A fitted model's guesses for possibly hypothetical materials (not calculations):

Calculations on Tb on Li's site in LiZnSb (F-43m) with ML-r²SCAN with HSE06 band edges (remark: further charges may be stable; 4f levels left out) yield a (+1/0) defect level above the top of the valence band of 0.9 eV. Calculations on interstitial Si in SiGe4Te3S12 (Amm2) with ML-hybrid DFT (HSE06) (remark: further charges may be stable) yield a (+1/0) defect level above the top of the valence band of 1.1 eV. Calculations on a S interstitial in orthorhombic Ag1 P1 Rb2 S4 (Fddd, #70) with ML-hybrid DFT (HSE06) (remark: further charges may be stable) yield a (+1/0) defect level above the top of the valence band of 0.3 eV. With ML-DD-RSH-CAM, we obtain for a Ge dopant on an Al site in monoclinic Al1 Ca3 Sb4 Sc1 (C2, #5) (remark: further charges may be stable) a (+1/0) defect level above the top of the valence band of 0.5 eV. With ML-hybrid DFT (HSE06), we obtain for F on O's site in Ga7AlO12 (P-1) (remark: further charges may be stable) a (+1/0) defect level above the top of the valence band of 4.4 eV. Calculations on a F dopant on an O site in trigonal Ba1 O3 Sr2 (P-3m1, #164) with ML-r²SCAN with HSE06 band edges (remark: further charges may be stable) yield a (+1/0) defect level above the top of the valence band of 4.1 eV. With ML-DD-RSH-CAM, we obtain for a H interstitial in rhombohedral Bi1 Se2 Tl1 (R-3m, #166) (remark: further charges may be stable) a (+1/0) defect level above the top of the valence band of 0.5 eV. Calculations on a Mg dopant on a Sr site in monoclinic Ga1 Ge1 N1 Sr2 (P2₁/m, #11) with ML-hybrid DFT (HSE06) (remark: further charges may be stable) yield a (+1/0) defect level above the top of the valence band of 0.0 eV. With ML-r²SCAN with HSE06 band edges, we obtain for a Sm dopant on a Mg site in double perovskite Sr₂MgWO₆ (I4/m, #87) (remark: further charges may be stable; 4f levels left out) a (+1/0) defect level above the top of the valence band of 4.0 eV. Calculations on a Cu dopant on a Ti site in rhombohedral S2 Ti1 (R-3m, #166) with ML-r²SCAN+rVV10 with HSE06 band edges (remark: further charges may be stable) yield a (+1/0) defect level above the top of the valence band of 0.1 eV. With ML-hybrid DFT (HSE06), we obtain for a Co dopant on a Sc site in monoclinic O10 Ra1 Sc2 Si3 (P2₁/m, #11) (remark: further charges may be stable) a (+1/0) defect level above the top of the valence band of 0.5 eV. With ML-hybrid DFT (HSE06), we obtain for a H interstitial in tetragonal Cu2 Hg1 S4 Sn1 (I-42m, #121) (remark: further charges may be stable) a (+1/0) defect level above the top of the valence band of 0.7 eV. With ML-r²SCAN+rVV10 with HSE06 band edges, we obtain for a Se interstitial in tetragonal Al3 Cu1 Sb2 Se2 (P-4m2, #115) (remark: further charges may be stable) a (+1/0) defect level above the top of the valence band of 0.3 eV. Calculations on a Mg dopant on a Cu site in tetragonal Ag1 Cu1 Hg1 Se4 Si1 (I-4, #82) with ML-r²SCAN with HSE06 band edges (remark: further charges may be stable) yield a (+1/0) defect level above the top of the valence band of 0.8 eV. With ML-r²SCAN with HSE06 band edges, we obtain for a Ge dopant on a Be site in tetragonal As4 Be2 C1 Fe1 (I-4, #82) (remark: further charges may be stable) a (+1/0) defect level above the top of the valence band of 1.0 eV. With ML-r²SCAN with HSE06 band edges, we obtain for a La dopant on an Al site in tetragonal Al1 In2 N3 (I-4m2, #119) (remark: further charges may be stable) a (+1/0) defect level above the top of the valence band of 0.3 eV. With ML-r²SCAN with HSE06 band edges, we obtain for Ba on O's site in GaVO4 (Cmcm) (remark: further charges may be stable) a (+1/0) defect level above the top of the valence band of 3.7 eV. With ML-DD-RSH-CAM, we obtain for interstitial H in BiInTe3 (R3m) (remark: further charges may be stable) a (+1/0) defect level above the top of the valence band of 0.7 eV. With ML-r²SCAN+rVV10 with HSE06 band edges, we obtain for a Sn dopant on an In site in orthorhombic Bi1 In1 S3 (Pnma, #62) (remark: further charges may be stable) a (+1/0) defect level above the top of the valence band of 1.8 eV. With ML-hybrid DFT (HSE06), we obtain for O on P's site in Ca3BiP (C2/c) (remark: further charges may be stable) a (+1/0) defect level above the top of the valence band of 1.3 eV. With ML-r²SCAN with HSE06 band edges, we obtain for Ba on the Cu site in orthorhombic Ba1 Bi1 Cu1 O3 (Cmcm, #63) (remark: further charges may be stable) a (+1/0) defect level above the top of the valence band of 2.2 eV. Calculations on a H interstitial in orthorhombic ordered W₀.₅Mo₀.₅S₂ (Cmm2, #35) with ML-hybrid DFT (HSE06) (remark: further charges may be stable) yield a (+1/0) defect level above the top of the valence band of 1.0 eV. Calculations on Se vacancy in BaCaSe2 (P4/nmm) with ML-DD-RSH-CAM (remark: further charges may be stable) yield a (+1/0) defect level above the top of the valence band of 3.0 eV.